Compound, Space group, System, Functional, Result
interface of InAs0.5625P0.3125Sb0.125 with InAs (substrate: InP(001)), -, -, ML-HSE06 + SOC, predicted band gap of InAs0.5625P0.3125Sb0.125 0.389 eV
film of Ni3Sn4 (001) [C2/m] on YB4 (001) [P4/mbm], -, -, ML-r²SCAN+rVV10, work function difference (Ni3Sn4 minus YB4) 0.19 eV
Hf2Y6Pt3Ag, P4/mmm, -, ML-r2SCAN, stiffness matrix element C13 63 GPa
monoclinic AuBa2Sb2, "C2/m, no. 12", -, ML-r²SCAN+rVV10, interband part of Im ε(ω) at a photon energy of 0.5 eV 2.98
LiNi4Zn8, P4/mmm, -, ML-r2SCAN, reflectance (λ = 633 nm) 55.1 %
Cs2(OH)Br, P21/m, (001) surface, ML-r2SCAN, isotropic surface stress f (tensile positive) 0.12 N/m
tetragonal Ba2O6TiW, "I4/mmm, no. 139", -, ML-r²SCAN+U, predicted change in the smallest direct energy gap per unit volumetric strain 2.50 eV
orthorhombic MoNb7, "Pmmm, no. 47", -, ML-r2SCAN, interband part of Im ε(ω) at a photon energy of 1.25 eV 16.0
BaCaTi2Zn2O8, Imm2, -, ML-r²SCAN shifted to the HSE06 gap, optical absorption coefficient for vertical transitions at a wavelength of 589 nm 0.0 per μm
tetragonal Co5Ir4Nb4, "I4/m, no. 87", -, ML-r2SCAN, "ωp,min 2.25 eV"
Mn2Se3O8, P1, -, ML-r²SCAN+rVV10, volume 14.4 Å³ per atom
monoclinic Al2MoO6, "C2/c, no. 15", -, ML-r²SCAN+U shifted to the HSE06 gap, photon energy at which the direct absorption coefficient reaches 10 μm⁻¹ 4.36 eV